# Output of a DFT surrogate (not first-principles results)

Ca₆Th₂Zr₃Sn₄O₂₀ (space group P1, triclinic) / ML-r²SCAN / mean κ_lat at room temperature with no phonon–isotope scattering (r2SCAN phonon BTE): 1.9 W/m·K
Tl₃Sb₄AsSe₄S₅ (space group P2₁/m, monoclinic), temperature: 300 / ML-r2SCAN+rVV10 / mean κ_lat at room temperature with no phonon–isotope scattering (r2SCAN phonon BTE): 0.4 W/m·K
Cu₂WTe₄ (space group P1̄, triclinic), for T = 300 K / ML-r²SCAN / lattice thermal conductivity κ_pure of isotopically pure material: 2.8 W/m·K
Cs4Te3S3 (space group P21), at 300 K / ML-r2SCAN+rVV10 / lattice thermal conductivity κ_pure of isotopically pure material: 0.4 W/m·K
Al4SiSe8 (space group Cmme), at 300 K / ML-r²SCAN / lattice thermal conductivity κ_pure of isotopically pure material: 4 W/m·K
Mg₂GeS₄ (space group Cmcm, orthorhombic) / ML-r2SCAN+rVV10 / mean κ_lat at room temperature with no phonon–isotope scattering (r2SCAN phonon BTE): 4 W/m·K
BaSr3Mg4C8O24 (space group P-1), at 300 K / ML-r²SCAN / lattice thermal conductivity κ_pure of isotopically pure material: 1.8 W/m·K
rubidium hexafluorotitanate (space group Fm3̄m, cubic), for T = 300 K / ML-r²SCAN / lattice thermal conductivity κ_pure of isotopically pure material: 1.0 W/m·K
Sm₃O₃(AsO₄) (space group C2/m, monoclinic), temperature: 300 / ML-r²SCAN / mean κ_lat at room temperature with no phonon–isotope scattering (r2SCAN phonon BTE): 3.0 W/m·K
Gd₂CuFeO₆ (space group R3̄, rhombohedral), for T = 300 K / ML-r2SCAN+U / lattice thermal conductivity κ_pure of isotopically pure material: 2.8 W/m·K
Sr₂ZnSn₂O₇ (space group P4̄2₁m, tetragonal) / ML-r²SCAN / mean κ_lat at room temperature with no phonon–isotope scattering (r2SCAN phonon BTE): 1.3 W/m·K
LiZrNiIn (space group F4̄3m, cubic), temperature: 300 / ML-r²SCAN / mean κ_lat at room temperature with no phonon–isotope scattering (r2SCAN phonon BTE): 13 W/m·K
BiSc₃(BO₃)₄ (space group R3, rhombohedral), temperature: 300 / ML-r²SCAN / mean κ_lat at room temperature with no phonon–isotope scattering (r2SCAN phonon BTE): 4 W/m·K
TlGeSbO₆ (space group P4₂nm, tetragonal), temperature: 300 / ML-r²SCAN / mean κ_lat at room temperature with no phonon–isotope scattering (r2SCAN phonon BTE): 10 W/m·K
silver indium diselenide (space group I4̄2d, tetragonal), for T = 300 K / ML-r²SCAN / lattice thermal conductivity κ_pure of isotopically pure material: 0.8 W/m·K
Si₃S₅Se (space group P2₁/c, monoclinic), temperature: 300 / ML-r²SCAN / mean κ_lat at room temperature with no phonon–isotope scattering (r2SCAN phonon BTE): 2.2 W/m·K
La₃IrS₆ (space group P1̄, triclinic), temperature: 300 / ML-r2SCAN+rVV10 / mean κ_lat at room temperature with no phonon–isotope scattering (r2SCAN phonon BTE): 2.8 W/m·K
CaPbTe₂ (space group P4/mmm, tetragonal), temperature: 300 / ML-r²SCAN / mean κ_lat at room temperature with no phonon–isotope scattering (r2SCAN phonon BTE): 2.3 W/m·K
Ga4AsP3 (space group P-43m), temperature: 300 / ML-r²SCAN / mean κ_lat at room temperature with no phonon–isotope scattering (r2SCAN phonon BTE): 58 W/m·K
NaCa₃Be₃(BO₃)₃F₄ (space group R3m, rhombohedral), for T = 300 K / ML-r²SCAN / lattice thermal conductivity κ_pure of isotopically pure material: 2.1 W/m·K
AgGaTeSe (space group Cc, monoclinic), for T = 300 K / ML-r2SCAN+rVV10 / lattice thermal conductivity κ_pure of isotopically pure material: 0.9 W/m·K
Ta₉Rh₈InGa₂Si₇ (space group I4̄m2, tetragonal), temperature: 300 / ML-r²SCAN / mean κ_lat at room temperature with no phonon–isotope scattering (r2SCAN phonon BTE): 21 W/m·K
Ti₂CoNiO₈ (space group P1, triclinic), for T = 300 K / ML-r2SCAN+U / lattice thermal conductivity κ_pure of isotopically pure material: 9 W/m·K
Sr3LaN3 (space group P31c), at 300 K / ML-r²SCAN / lattice thermal conductivity κ_pure of isotopically pure material: 2.4 W/m·K